Output of a DFT surrogate for materials that may not exist (not simulated directly):

Q: What does ML-r²SCAN+rVV10 give for In₂CdSe₂S₂ (space group #5)?
A: The hole mass is 0.7 m_e.

Task: estimate the ML model of the study of adsorption in HSE06+D4 (starting from r²SCAN's structures) result for W₃Ti₁₃(010) (space group #38).
Answer: adsorption energy of H by HSE06+D4 -1.4 eV